Rough figures, taken from calculations and perturbed at random.

As for Rh in Ag at 900 K, the Gibbs energy of GB segregation with approximate r2SCAN comes out at 0.14 eV.
When the Rh(Zn) alloy at 450 K is treated with approximate r2SCAN, the Gibbs energy of GB segregation is 0.0 eV.
With approximate r2SCAN, the Gibbs energy of GB segregation for the W(Tc) alloy at 400 K is about -0.7 eV.
For a system consisting of the Cu(Ag) alloy at 450 K, the approximate r2SCAN Gibbs energy of GB segregation is about -0.1 eV.
Property: Gibbs energy of GB segregation; system: the Rh(H) alloy at 750 K; approximate r2SCAN value: about -0.3 eV.
Property: Gibbs energy of GB segregation; system: the Ta(O) alloy at 400 K; approximate r2SCAN value: -1.44 eV.
For the W(Mo) alloy at 800 K, we find the approximate r2SCAN Gibbs energy of GB segregation to be about -0.13 eV.
The approximate r2SCAN prediction for the Gibbs energy of GB segregation of the Cu(C) alloy at 700 K is about -0.73 eV.
If approximate r2SCAN is used for H in hcp Co at 550 K, the resulting Gibbs energy of GB segregation is about 0.20 eV.
The Gibbs energy of GB segregation for the Co(Mo) alloy at 400 K, according to approximate r2SCAN, is -0.24 eV.
Within approximate r2SCAN, the Gibbs energy of GB segregation for the Al(Y) alloy at 600 K comes to about -0.70 eV.
Note that the approximate r2SCAN Gibbs energy of GB segregation for Br in Ta at 650 K is -1.62 eV.
What does approximate r2SCAN give for the Gibbs energy of GB segregation of I dissolved in Pd at 600 K? about -0.91 eV.
Evaluating the Gibbs energy of GB segregation for barium in hexagonal close-packed cobalt at 600 K with approximate r2SCAN gives about -1.41 eV.
Checked the approximate r2SCAN Gibbs energy of GB segregation for the Ag(La) alloy at 500 K and got -1.0 eV.
Checked the approximate r2SCAN Gibbs energy of GB segregation for the Pd(La) alloy at 800 K and got -0.62 eV.
As for the Al(Re) alloy at 550 K, the Gibbs energy of GB segregation with approximate r2SCAN comes out at -0.28 eV.
The approximate r2SCAN prediction for the Gibbs energy of GB segregation of the Ag(Cl) alloy at 900 K is -0.4 eV.
